Machine-learning estimates, not calculations

ML-predicted HSE06 predicts that substitutional Si on the Ga site paired with substitutional Ta on the Ga site at nearest-neighbour distance in zinc-blende GaAs in F-43m has a neutral complex dissociation energy of 0.09 eV.

ML-HSE06 gives Li on Ga's site next to interstitial O in β-Ga2O3 a pair binding energy (Li_Ga(0) + O_i(+1) → Li_Ga–O_i(+1)) of 1.89 eV.

surrogate HSE06 predicts that substitutional Nb on the Hf sublattice beside F in place of one O atom in monoclinic HfO2 has a binding energy with pair and constituents neutral of 1.45 eV.

ML-HSE06 predicts that Sr substituting for Al next to one Mn atom in place of a host Al atom in wurtzite AlN (remark: shallow levels aren't counted) has a thermodynamic +1/0 level above the valence band of 1.22 eV.

estimated HSE06 predicts that a complex of a fluorine atom occupying a carbon site and a phosphorus atom occupying a silicon site in 3C-SiC (remark: shallow levels aren't counted) has a +1/0 charge-state transition energy above the VBM of 2.05 eV.

ML-estimated HSE06 gives one Be atom in an interstitial position and In on the Si sublattice side by side in diamond cubic Si a binding energy evaluated at the conduction band's bottom of 0.27 eV.

surrogate HSE06 predicts that the 1NN complex of C on the O sublattice with Te at a site normally held by O in B4 ZnO has a binding energy (positive if they attract) (between neutral defects) of 0.75 eV.

ML-estimated HSE06 predicts that Na on the Al sublattice and Be at a site normally held by Al side by side in α-Al2O3 has a binding energy of the pair in charge state -1 of 1.17 eV.

ML-predicted HSE06 gives the V_Si-Cu_i complex in α-quartz SiO2 a charge-conserving binding energy for v_Si(0) + Cu_i(+1) → v_Si–Cu_i(+1) of 2.71 eV.

estimated HSE06 predicts that the Al_B-F_i pair in h-BN has a binding energy, neutral complex from neutral partners of 1.06 eV.

estimated HSE06 predicts that one K atom in place of a host La atom and Cl at a site normally held by O on neighbouring sites in hexagonal La2O3 has a binding energy (positive if they attract) (Cl_O(0) + K_La(-2) → Cl_O–K_La(-2)) of 0.58 eV.

ML-estimated HSE06 gives In substituting for Ga paired with substitutional Cu on the Ga site at nearest-neighbour distance in wurtzite GaN in P63mc a pair binding energy for a Fermi level at the conduction band's bottom of -0.01 eV.

ML-estimated HSE06 gives Mg on Zr's site next to Nb on Zr's site in monoclinic ZrO2 (remark: shallow levels aren't counted) a +2/+1 charge-state transition energy above the VBM of 0.51 eV.

ML-predicted HSE06 gives a complex of W in place of one Ti atom and an extra, interstitial Na atom in tetragonal SrTiO3 a complex binding energy with E_F at the host's own trapped hole's level of -0.07 eV.

ML-estimated HSE06 gives iodine replacing an oxygen atom paired with scandium in place of one indium atom in bixbyite In2O3 a charge-neutral pair binding energy of 0.26 eV.

estimated HSE06 predicts that a nearest-neighbor pair of silicon at a tin site and germanium in place of one tin atom in rutile SnO2 has a neutral complex dissociation energy of 0.06 eV.

ML-estimated HSE06 gives Cu substituting for Sc next to an empty O lattice site in bixbyite Sc2O3 a binding energy of the pair in charge state -1 of 1.43 eV.

estimated HSE06 predicts that interstitial H next to interstitial N in rhombohedral LaAlO3 has a binding energy (positive if they attract) (H_i(+1) + N_i(-1) → H_i–N_i(0)) of 1.14 eV.

ML-HSE06 gives a complex of a Mg atom occupying a Hf site and interstitial Cr in Hf0.5Zr0.5O2 in hafnia's polar orthorhombic form, with Hf and Zr in alternate (001) planes (remark: shallow levels aren't counted) a (0/-1) level measured from the valence band maximum of 3.42 eV.

ML-predicted HSE06 predicts that the nearest-neighbour configuration of the K_Y substitutional defect and Si on the O sublattice in cubic Y2O3 in Ia-3 (remark: shallow levels aren't counted) has a transition level above valence band (-1/-2) of 3.64 eV.

surrogate HSE06 gives a single Mg atom replacing Si adjacent to the Be interstitial in β-Si3N4 a defect-pair binding energy for Mg_Si(-1) + Be_i(+2) → Mg_Si–Be_i(+1) of 2.23 eV.

surrogate HSE06 predicts that the Cu_Hf substitutional defect and Zn on the Hf sublattice side by side in zircon-type HfSiO4 has a binding energy of the complex formed via Cu_Hf(-1) + Zn_Hf(0) → Cu_Hf–Zn_Hf(-1) of 0.91 eV.

ML-predicted HSE06 predicts that the Bi-on-Si substitution and substitutional As on the Si site side by side in zinc-blende SiGe in F-43m (an ordered alloy) has a binding energy (positive if they attract) (between neutral defects) of 0.45 eV.

surrogate HSE06 predicts that interstitial C next to interstitial Na in rutile TiO2 (remark: shallow levels aren't counted) has a E(+5/+3) − E_VBM of 2.17 eV.

ML-predicted HSE06 predicts that S on the O site paired with a missing O atom in quartz-type GeO2 has a binding energy (positive if they attract) (S_O(0) + v_O(0) → S_O–v_O(0)) of 0.4 eV.

ML-HSE06 gives one Ca atom in place of a host Zn atom as a nearest neighbour of Mg occupying one Zn site in zinc-blende ZnSe in F-43m a pair binding energy at total charge 0 of 0.03 eV.